{"compound": "monoclinic Ba3Ra6Th2ZrO15", "space_group": "No. 4", "method": "ML-r²SCANh", "predicted bandgap [eV]": 4.2}
{"compound": "monoclinic W(PO4)F", "space_group": "No. 15", "method": "ML-r²SCAN+U", "electron effective mass m* [m0]": 4}